The ML-estimated thermal conductivity k of GaErF6 is 0.072 W/(cm K) (room temperature).
In addition, the ML-estimated conduction-band effective mass of La4KClO6 is 1.35 m₀.